formula; symmetry; case; functional; remark; result
monoclinic Na₂Ge₃P₃; C2/m, No. 12; beryllium replacing germanium; ML-r²SCAN with HSE06 band edges; further charges may be stable; E(-1/0) - E_VBM 0.4 eV
rhombohedral Li₃Hf₃Mg₁₂CuPt₂₁; R3̄, No. 148; (011̄5) surface plane; ML-r2SCAN; -; workfunction 4.2 eV
In₀.₁₈₇₅Al₀.₀₆₂₅Ga₀.₇₅As–indium phosphide heterointerface (substrate: InP(001)); -; -; ML-HSE06 with spin–orbit coupling; this method failed a lab check; valence band offset of In₀.₁₈₇₅Al₀.₀₆₂₅Ga₀.₇₅As with respect to InP 0.5 eV
trigonal Ag₁₈ScTa₆Se₅O₁₈; P3, No. 143; -; ML-r2SCAN; -; bulk modulus K 84 GPa
tetragonal LaHo₃Zn₄Co₄As₂P₆; P4/nmm, No. 129; -; ML-r2SCAN; -; plasma energy 3.1 eV
tantalum(110) bonded to hafnium disilicide (101); -; -; ML-r²SCAN+rVV10; this method failed a lab check; ideal work of separation 4.1 J/m^2
hexagonal BaScGe; P6/mmm, No. 191; -; ML-r2SCAN; -; bulk modulus K 39 GPa
orthorhombic Pr₆SmHf₃InS₁₈; Pnma, No. 62; -; ML-G0W0 with spin-orbit coupling; 4f levels left out; estimated E_gap 2.2 eV
GeNi4Ga2; R-3m; -; ML-r2SCAN; -; plasma energy 5.5 eV
orthorhombic SrTa₈O₁₄; Pbam, No. 55; temperature: 300 K; ML-r2SCAN; -; lattice thermal conductivity without isotope scattering 5 W/(m·K)
a-(ZnO)₀.₅₄(WO₃)₀.₂₄(SnO₂)₀.₂₂; -; -; ML-r²SCAN with HSE06's shift; "a learned potential made the glass; this method failed a lab check"; estimated E_g (Tauc) 3.6 eV
C15H18N2; P-1; -; an ML model of an optimally tuned hybrid with spin-orbit coupling; -; estimated E_gap 5.2 eV